Calculated results with some random noise added

We ran approximate HSE06 on the Mg-on-Hf substitution next to the Lu-on-Hf substitution in monoclinic HfO2 (remark: the host may rearrange around Lu_Hf–Mg_Hf(-1)) and found that its -1/-3 ionization level above the VBM is 1.24 eV.
When C on Al's site next to a vacancy of Al in α-Al2O3 is calculated with approximate HSE06, the 0/-1 thermodynamic level (from VBM) is 1.52 eV.
We ran approximate HSE06 on the O interstitial immediately neighbouring As at a site normally held by Si in 4H-SiC and found that its binding energy of the neutral pair is 0.07 eV.
We ran approximate r2SCAN on the -3 state of Li(Cd) diffusing via V(Cd) in zinc-blende CdTe (remark: The guest and the vacancy have formal charges of one sign, so they may repel, and be kept together only by the definition) and found that its long-range migration barrier (in all three dimensions) is 0.86 eV.
When Cd on the Ga site beside a B_Ga substitution in wurtzite GaN is calculated with approximate HSE06, the neutral-state association energy is 0.33 eV.
We ran approximate HSE06 on a nearest-neighbor pair of lithium replacing an aluminum atom and calcium in place of one aluminum atom in wurtzite AlN (P63mc) and found that its ε(0/-2) above the valence band maximum is 2.18 eV.
We ran approximate HSE06 on one Ge atom in place of a host Y atom directly beside the Ca-on-Y substitution in cubic Y2O3 (Ia-3) and found that its binding energy, neutral complex from neutral partners is 3.83 eV.
When interstitial In with charge +3 in HfZrO4 (Pc) (ordered ferroelectric) is calculated with approximate r2SCAN (remark: r2SCAN's barrier changed by +0.40 eV from the smaller supercell to the larger, so it may not be converged in the cell's size), the migration barrier (along [1 0 0]) is 2.23 eV.
When the Li interstitial [+1] in zircon, ZrSiO4 is calculated with approximate r2SCAN, the diffusion barrier (along [0 0 1]) is 0.32 eV.
When a rhenium atom occupying a tungsten site next to a missing tungsten atom in 2H-WSe2 (P63/mmc) is calculated with approximate HSE06, the energy of the 0/-1 transition above the valence band top is 0.58 eV.
We ran approximate HSE06 on the Y_La-V_O complex in hexagonal La2O3 (P-3m1) and found that its binding energy (positive if they attract) (Y_La(0) + v_O(0) → Y_La–v_O(0)) is 0.22 eV.
We ran approximate HSE06 on a complex of F at a site normally held by O and a single Nb atom replacing Zr at nearest-neighbour separation in monoclinic ZrO2 (P21/c) and found that its binding energy of the complex formed via F_O(+1) + Nb_Zr(0) → F_O–Nb_Zr(+1) is -0.15 eV.
When Al migration by the interstitial mechanism in SnO (P4/nmm) (tetragonal, charge +1) is calculated with approximate r2SCAN (remark: r2SCAN's barrier changed by +0.39 eV from the smaller supercell to the larger, so it may not be converged in the cell's size), the migration energy (within the (0 0 1) plane) is 1.85 eV.
When the O_N-H_i pair in β-Si3N4 is calculated with approximate HSE06 (remark: the host may rearrange around O_N–H_i(-4); some electrons of O_N–H_i(-4) may be the host's own; O_N–H_i(-4) may not be converged), the transition level above valence band (-2/-4) is 5.79 eV.
We ran approximate HSE06 on Be on Ga's site next to F on O's site in monoclinic Ga2O3 and found that its thermodynamic +1/0 level above the valence band is 0.25 eV.
When interstitially diffusing W in charge state 0 in GaSb (F-43m) (zinc-blende) is calculated with approximate r2SCAN (remark: At the highest saddle the closed shell isn't the lowest electronic state; If the spin changes on the way, to 2 unpaired electrons, the barrier in r2SCAN in the smaller cell could be as low as 1.24 eV; In r2SCAN, in the smaller cell, this record's own spin lies at only 1.50 eV at the highest saddle of the path with 2 unpaired electrons; If the spin changes on the way, to 4 unpaired electrons, the barrier in HSE06 could be as low as 1.10 eV), the migration barrier (in all three dimensions) is 2.03 eV.
When an extra C atom between lattice sites as a nearest neighbour of Ge on the Si sublattice in diamond cubic Si (Fd-3m) is calculated with approximate HSE06, the binding energy when E_F lies at the conduction band's bottom is 0.21 eV.
We ran approximate HSE06 on a Si_Ge substitution beside Ga substituting for Ge in germanium and found that its binding energy (positive if they attract) (Ga_Ge(-1) + Si_Ge(0) → Ga_Ge–Si_Ge(-1)) is 0.12 eV.
We ran approximate r2SCAN on Co_i, q = +3 in Y3Al5O12 (garnet, unpaired electrons: 4) and found that its diffusion barrier (in all three dimensions) is 0.71 eV.
We ran approximate HSE06 on N replacing an O atom beside Ga replacing a Si atom in alpha-quartz SiO2 (P3221) and found that its binding energy (positive if they attract) (Ga_Si(-1) + N_O(-1) → Ga_Si–N_O(-2)) is -1.64 eV.
We ran approximate HSE06 on Be on B's site next to C on As's site in cubic BAs (F-43m) (remark: Be_B–C_As(0) may not be converged) and found that its stabilization energy of the pair in Be_B(-1) + C_As(-1) + 2 h⁺ → Be_B–C_As(0) is 0.7 eV.
When a complex of a vacant Ga site and an extra, interstitial H atom in zinc-blende GaAs is calculated with approximate HSE06 (remark: v_Ga–H_i can rearrange into a lower defect), the ε(-1/-2) referenced to the valence band edge is 0.21 eV.
When the nearest-neighbour pair of one N atom in place of a host O atom and an empty O lattice site in α-quartz GeO2 (P3121) is calculated with approximate HSE06 (remark: N_O–v_O(-1) has rearranged away from the named sites), the binding energy for E_F pinned at the conduction band's bottom is 0.48 eV.
We ran approximate HSE06 on the N_O-V_In complex in InGaZnO4 (P2/m) (an ordered alloy) (remark: N_O–v_In(+2) may not be converged) and found that its binding energy with the Fermi level at mid-gap is 4.4 eV.
We ran approximate HSE06 on a V_N vacancy paired with interstitial H in BN (F-43m) (remark: v_N–H_i(-1) can rearrange into a lower defect; v_N–H_i can rearrange into a lower defect) and found that its 0/-1 level, VBM-referenced is 5.22 eV.
When C_N bound to a nearest-neighbour N vacancy in rock-salt TiN is calculated with approximate r2SCAN, the long-range migration barrier (in all three dimensions) is 4.59 eV.